Properties predicted by machine learning for known or invented materials (not calculations):

1. Li$_2$BeCd$_3$Ga$_2$Te$_8$ in P-1: ML-r²SCAN (remark: without LO-TO splitting) highest optical phonon frequency at Γ 468 cm^-1
2. EuGe2Si2O7 in P-1: ML-HSE06 (remark: without LO-TO splitting) highest optical phonon frequency at Γ 1111 cm^-1